Formula & Space group & Functional & Enthalpy of formation [eV atom⁻¹] \\
\hline
MgRh2 & Fd-3m & ML-r²SCAN & -0.25 \\
NiIrPt & P4/nmm & ML-r²SCAN & -0.01 \\
Mg$_{3}$Pt$_{3}$Au$_{2}$B & P$\bar{6}$2m & ML-r²SCAN & -0.61 \\
Cs8Na7AgN16O48 & P-1 & ML-r²SCAN & -0.96 \\
Zn$_{4}$Fe$_{8}$GeRh$_{2}$O$_{20}$ & P$\bar{1}$ & ML-r²SCAN+U & -1.60 \\
Sn$_{4}$BAs$_{6}$ & Cc & ML-r²SCAN+rVV10 & 0.01 \\
Hf$_{6}$TeS & P4$_{2}$/nmc & ML-DFT-LDA & -0.54 \\
C$_{17}$H$_{15}$ClO$_{2}$ & P2$_{1}$ & ML-r²SCAN+rVV10 & -0.12 \\
Li$_{2}$Tl$_{2}$GeTe$_{4}$ & C222 & ML-r²SCAN+rVV10 & -0.53 \\
Mg$_{7}$InGe$_{16}$Pt$_{7}$Rh & P2/m & ML-r²SCAN & -0.45 \\
Hf2AuSi3 & P6/mmm & ML-r²SCAN & -0.47 \\
Y$_{6}$Ge$_{2}$BiAs$_{3}$ & C2/m & ML-r²SCAN+rVV10 & -1.41 \\
La$_{2}$Sc$_{5}$Ga$_{3}$ & Ibam & ML-r²SCAN & -0.45 \\
Na$_{2}$YReN$_{4}$ & I2$_{1}$2$_{1}$2$_{1}$ & ML-r²SCAN & -0.82 \\
PbPtSe$_{3}$ & P2$_{1}$/m & ML-r²SCAN+rVV10 & -0.41 \\
Sn$_{6}$GeSe$_{3}$Te$_{2}$ & C2/m & ML-r²SCAN+rVV10 & -0.25 \\
Zr$_{3}$TiN & P2$_{1}$/m & ML-r²SCAN & -0.78 \\
Cu$_{2}$In$_{2}$Te$_{3}$S & C2 & ML-HSE & -0.44 \\
SrGe$_{2}$Sb$_{2}$ & R$\bar{3}$m & ML-r²SCAN+rVV10 & -0.39 \\
Sr$_{2}$La$_{2}$O$_{5}$ & C2/c & ML-r²SCAN & -3.32 \\
H$_{24}$C$_{22}$S$_{2}$N$_{8}$O$_{7}$ & P$\bar{1}$ & ML-r²SCAN+rVV10 & -0.18 \\
Mg$_{2}$PtGe$_{2}$ & C2/m & ML-r²SCAN & -0.47 \\
MgAg$_{2}$GeS$_{4}$ & I$\bar{4}$2m & ML-r²SCAN & -0.65 \\
C$_{10}$H$_{17}$I$_{3}$O$_{6}$ & P$\bar{1}$ & ML-r²SCAN+rVV10 & -0.38 \\